Surrogate-model predictions for known or invented materials:

According to ML-HSE06 + SOC, the GaSb/In0.3125Ga0.6875As0.5625Sb0.4375 interface grown on GaSb(110) (remark: this method failed a lab check) has a hole barrier from the first layer into the second of 0.21 eV.
At the ML-HSE06 + SOC level, the InP/CdS0.5Se0.4375Te0.0625 interface grown on InP(001) (remark: this method failed a lab check) shows a hole barrier from the first layer into the second of 0.35 eV.